Estimated by a model fitted to DFT

formula, method, remark, work of separation [J m-2]
tetragonal Hf3Ge (100) on tetragonal SnO (001), ML-r2SCAN+rVV10, this method failed a lab check: work of separation, 1.29
hexagonal Ti (0001) on monoclinic SrAl4O7 (100), ML-r2SCAN+rVV10, this method failed a lab check: work of separation, 1.64
cubic Li2S (111) on cubic AlP (111)B, ML-r2SCAN+rVV10, -, 0.41
tetragonal Fe2B (101) on cubic Pb (100), ML-r2SCAN+rVV10, -, 1.8
orthorhombic TaB (111) on orthorhombic PtSi (011), ML-r2SCAN+rVV10, -, 3.41
cubic Ca (111) on cubic Ir (110), ML-r2SCAN+rVV10, -, 3.79
orthorhombic SiS2 (010) on tetragonal ZrO2 (001), ML-r2SCAN+rVV10, -, 0.23
P4/mmm BaNb4O6(001) on Fm-3m Cu(111), ML-r2SCAN+rVV10, -, 1.49